Predictions of a model fitted to DFT for real and hypothetical materials:

compound, functional, remark, result
a-Si16.5Ta9.7Sc9.7O49.4N14.8, ML-r²SCAN, a learned potential made the glass, estimated Eg (with band tails) 2.98 eV
Ta3GaSe6 in bilayer form, ML-r²SCAN+rVV10, this method failed a lab check, work of adhesion 0.347 J m⁻²